Neural-network predictions for real and hypothetical materials

monoclinic RaBeSiO₄ [P2₁/m] by ML-r2SCAN shifted to the HSE06 gap → refractive index at long wavelengths 1.72